Machine-learning estimates for real and hypothetical materials (not calculations).

compound  space group  method  plasma frequency [eV]
BaY3Pt2  Pmc21  ML-r2SCAN  2.05
LaMgNiSn2  P4/nmm  ML-r2SCAN  3.59
Y27GaB53  P-6m2  ML-r2SCAN  2.62
Rh6MnCu  C2/m  ML-r2SCAN  3.17
TiTa5Rh6  Immm  ML-r2SCAN  4.38
La2Ga9FeCo5Au12  P4/mmm  ML-r2SCAN  3.36
Mn6Ga2CN  Fm-3m  ML-r2SCAN  2.89
Gd6SbAs2PO2  R-3m  ML-r2SCAN+rVV10  2.22